Estimates, from a fitted model

# ML-estimated thermal conductivity λ [W/(m K)]; ML-estimated average atomic volume [Å³ per atom]; ML-estimated formation enthalpy [eV atom⁻¹]
Sr4ErGd3O10: 1.35, 15.87, -3.50
Sr4Pt3S10: 1.92, 22.4, -1.24
Zr0.83Ti0.17CoSb: 11.4, 18.32, -0.76
CaBr2O2: 1.53, 21.0, -1.48
Tl3NbSe4: 0.347, 30.1, -0.58
CuBiSHf2: 5.9, 19.64, -0.79
Tl5Nb2Se4Cl9: 0.457, 27.2, -1.09
KCaF3: 4.44, 16.75, -3.74
ZrSbPt: 5.0, 19.43, -0.96
Mn3Sb2PbO9: 2.59, 12.17, -1.79
Li2Mo2O7: 2.16, 12.95, -2.14
SrVSe3 (P63/mmc): 0.58, 23.4, -1.31
TeGeS: 2.15, 28.3, -0.26
SrH2O2 (P-3m1, #164): 8.5, 12.00, -2.01
CsMn2As2: 1.91, 25.6, -0.53